About these data: all values are estimated by a machine-learned model of the named method and are neither calculated nor measured. Some random noise has been added.

Our surrogate r2SCAN+rVV10 estimate of the work of separation for N-terminated TaN (0001) (tungsten carbide structure) coated with In (101), with F at an areal density of 9.0 nm^-2 at the boundary (remark: this method has passed no lab check, and failed one on pairs that react) is 2.2 J m-2.
Based on surrogate HSE, the binding energy (positive if they attract) (between neutral defects) for the niobium-aluminum pair (Nb_i–Al_i) in cubic boron arsenide is estimated at about 1.1 eV.
For a nearest-neighbor Niᵢ–Ta_Ge pair in rutile germanium oxide (#136), the surrogate HSE complex binding energy (neutral defects, positive if bound) is about 0.45 eV.
Using surrogate r2SCAN+rVV10, we find that the relaxed interfacial work of separation for a layer of Sb (0001) on a substrate of Ta₂O₅ (100) (B-type pentoxide structure) with an amount of Ti equivalent to 0.86 ML sandwiched between them (remark: this method failed a lab check: a work of adhesion's change between two substrates) is 0.9 J m-2.
The surrogate r²SCAN functional places the interfacial segregation energy for interstitial Mo located at the SiGe (110)/La boundary (remark: an idealized interface) at about -1.6 eV.
[surrogate r²SCAN] The segregation energy (energy change on moving the dopant from inside the semiconductor to its most stable interface site) for the Pt_i defect at the boundary between Si (100) and a film of TaC (remark: an idealized interface) is about -2.3 eV.
The surrogate r²SCAN number for the relaxed film-substrate work of separation of Pt (111) deposited over B impurities at 1.8e14 cm⁻² on YF₃ (010) (β-YF3 structure) (remark: not checked against measurements) is 0.32 J m-2.
With surrogate HSE, the incremental binding energy (separate cluster and interstitial minus the combined complex, all neutral) for the defect in diamond cubic Si (Fd-3m) made by adding an extra Cr atom between lattice sites to a vacancy whose nearest neighbours include one In is 2.30 eV.
Here the segregation energy (energy change on moving the dopant from inside the semiconductor to its most stable interface site) for an extra Zn atom between lattice sites at the Pd/Si (110) interface (remark: an idealized interface) is given by surrogate r²SCAN as -2.1 eV.
The value we adopt for the surrogate HSE pairing energy (neutral defects, energy cost of separating the pair) of a scandium substitutional on silicon neighboring a missing germanium atom (Sc_Si–V_Ge) in zinc-blende SiGe (ordered alloy) is 3.0 eV.
The surrogate r²SCAN data give the interfacial dopant segregation energy for the Li_i defect at the plane of contact between Hf₅Ge₃ and SiGe (100) (remark: an idealized interface) as -0.6 eV.
For a single Mo interstitial at the Si (111) face beneath a layer of Lu (remark: an idealized interface), the surrogate r²SCAN bulk-to-interface segregation energy is -3.8 eV.
The surrogate r²SCAN functional places the relaxed separation energy per unit area for the Al (001)/VN (001) (rock salt structure) interface with N at 0.90 monolayer coverage (remark: not checked against measurements) at 0.09 J m-2.
According to surrogate HSE, the binding energy (positive if they attract) (between neutral defects) for the Pd-Zn pair (Pd_i–Zn_i) in zinc-blende Si0.5Ge0.5 (F-43m, an ordered alloy) equals about 0.8 eV.
For the interstitial-to-cluster binding energy of an extra Nb atom between lattice sites trapped by a cluster of three Zn substituted next to a vacancy in diamond-cubic germanium (Fd-3m, no. 227) (remark: all defects neutral), surrogate HSE yields 2.0 eV.
With surrogate r²SCAN, the interfacial dopant segregation energy for the Ti₅Si₃/Ge (110) interface with one Zr atom in an interstitial position (remark: an idealized interface) is -4.3 eV.
